* Ga2Zn8Ir in C2/m, no. 12, neutral point defect V_Ga, Ga-rich conditions: ML-DFT-PBEsol defect formation energy 0.52 eV
* Ga2SiS5 in Amm2, no. 38, temperature: 300: ML-r2SCAN+rVV10 mean lattice thermal conductivity with one isotope of each element at 300 K by the Boltzmann equation in r2SCAN 7.2 W/(m K)
* non-crystalline Hf0.78B0.11Ca0.11O1.649N0.124: ML-r2SCAN+rVV10 (remark: a learned potential made the glass) density 8.29 g/cm³
* NaScS2 in P63/mmc: ML-HSE06 with spin-orbit coupling predicted band gap 2.70 eV
* Zr3W on amorphous ZrO2 with 4.5 O/nm² between them: ML-DFT-r2SCAN (remark: a learned potential made the glass) unrelaxed work of separation 3.75 J/m²
* NpCoNaS3 in P21/m, no. 11: ML-DFT-HSE06 predicted band gap 0.98 eV
* ordered Mg0.25Cd0.25Zn0.5S in I-42m, no. 121, point defect Zn_Mg, Δμ at the growth limit of lowest defect ΔHf: ML-r2SCAN+rVV10 with HSE06 band edges (remark: further charges may be stable) formation energy with Fermi level in mid gap -0.06 eV
* MoW2Te6 in P4mm, no. 99: ML-DFT-r2SCAN mean lattice thermal conductivity with one isotope of each element at 300 K by the Boltzmann equation in r2SCAN 11.4 W/(m K)
* Ir6CrW5 in Immm, no. 71: ML-DFT-r2SCAN predicted band gap 0.00 eV
* AsSeF9 in R3, no. 146: ML-r2SCAN+rVV10 predicted band gap 4.88 eV
* LaLu2Co3SiAg2 in P4/mmm, no. 123: ML-DFT-r2SCAN plasma frequency 2.62 eV
* WSnTb3 in Pm-3m, no. 221, neutral point defect V_W, W-rich conditions: ML-DFT-r2SCAN defect formation energy 0.19 eV
* interface between NiAl(110) and LiF(001) (rock salt structure): ML-r2SCAN+rVV10 with HSE06 band edges electron barrier 5.70 eV
* LaAlSb2 in C2221: ML-r2SCAN+rVV10 shear modulus 36.4 GPa
* stannite CdCu2GeS4: ML-DFT-r2SCAN mean lattice thermal conductivity with one isotope of each element at 300 K by the Boltzmann equation in r2SCAN 5.1 W/(m K)
* F-43m GaAs(111)A on I-42m Cu2CdGeTe4(001): ML-r2SCAN+rVV10 with HSE06 band edges valence offset (film less substrate) 0.35 eV
* amorphous Ti51Co22Hf14La13 oxide: ML-r2SCAN+rVV10 (remark: a learned potential made the glass) Young's modulus 116 GPa
* InTl7Sb8 in F-43m, no. 216: ML-r2SCAN+rVV10 bulk modulus 38.2 GPa
* single-layer MoSe2 in contact with Mg(0001): ML-r2SCAN+rVV10 unrelaxed work of separation 0.50 J/m²
* β-(Al0.375Ga0.625)2O3/β-Al0.75In0.25GaO3 heterostructure on a (−201) β-Al1.5Ga0.5O3 substrate: an ML model of a dielectric-dependent hybrid with spin–orbit coupling (remark: this method failed a lab check) electron barrier from the first layer into the second -0.16 eV
* non-crystalline 36.1P2O5-23.1SiO2-23.1GeO2-17.7WO3 (mol%): ML-r2SCAN with HSE06's shift (remark: a learned potential made the glass; this method failed a lab check) predicted Tauc gap 4.61 eV
* RbTl2Ag7F14 in Pmma: ML-DFT-HSE06 electronic permittivity 3.09
* In3MgSc2 in P4/mmm, no. 123, (001) surface: ML-DFT-r2SCAN work function 3.68 eV
* non-crystalline As62Te38: ML-r2SCAN+D3 (remark: a learned potential made the glass) predicted gap without tail states 1.07 eV